These calculated values have been blurred a little, so none is exact

Compound & Symmetry & System & Theory & Remark & Result \\
\hline
zinc-blende GaAs & F-43m & Be on Ga's site next to Ga on As's site & approximate HSE06 & - & (0/1-) thermodynamic transition level above the valence band edge 0.46 eV \\
monoclinic ZrO2 & P21/c & Ge on Zr's site next to N on O's site & approximate HSE06 & the host may rearrange around Ge_Zr–N_O(+7); Ge_Zr–N_O(+7) may not be converged; Ge_Zr–N_O(+5) has rearranged away from the named sites & (7+/5+) thermodynamic transition level above the valence band edge 0.43 eV \\
c-indium oxide & - & Oᵢ-Oᵢ complex & approximate HSE06 & - & (1+/0) thermodynamic transition level above the valence band edge 1.11 eV \\
wurtzite AlN & P63mc & Si on Al's site next to Ti on Al's site & approximate HSE06 & - & (1+/0) thermodynamic transition level above the valence band edge 5.07 eV \\